C18H8N4Se2Te2 (space group P-1) by ML-r2SCAN+rVV10 => enthalpy of formation 0.19 eV atom⁻¹
In0.0625Ga0.9375As0.875Sb0.125/Al0.9375Ga0.0625P on AlAs0.0625P0.9375(110) by ML-HSE06 + spin-orbit coupling (remark: this method failed a lab check) => conduction band step from the first layer to the second layer -0.14 eV